Surrogate-model predictions for real and hypothetical materials (not simulated directly)

| Formula | Space group | Functional | Resistivity times mean free path [×10⁻¹⁶ Ω m²] |
|---|---|---|---|
| rhombohedral Sc<sub>4</sub>Zn<sub>2</sub>Ni intermetallic | No. 166 | ML-r2SCAN | 22 |
| tetragonal Mg<sub>6</sub>Al<sub>3</sub>Ga<sub>35</sub>Ni<sub>6</sub>Ir<sub>2</sub> | No. 123 | ML-r2SCAN | 17 |
| La4C2Te | R-3m | ML-r2SCAN+rVV10 | 33 |
| YZr6Zn5CrGa | Immm | ML-r2SCAN | 31 |
| TiSnAs | P4/nmm | ML-r2SCAN | 13 |
| cubic La<sub>4</sub>NiAl<sub>12</sub> intermetallic | No. 229 | ML-r2SCAN | 31 |
| PdGa6 | P4/nbm | ML-r2SCAN | 13 |
| monoclinic ZnRu<sub>2</sub> intermetallic | No. 12 | ML-r2SCAN | 12 |
| trigonal SLaCu<sub>2</sub>Sb<sub>2</sub> | No. 164 | ML-r2SCAN+rVV10 | 23 |
| monoclinic Pd<sub>2</sub>Ga<sub>3</sub> intermetallic | No. 15 | ML-r2SCAN+rVV10 | 18 |
| orthorhombic Hf<sub>10</sub>Ta<sub>2</sub>TiSb<sub>3</sub>Pt<sub>5</sub> | No. 21 | ML-r2SCAN | 24 |
| triclinic lanthanum copper zirconium nitride (LaCuZrN<sub>2</sub>) | No. 2 | ML-r2SCAN | 31 |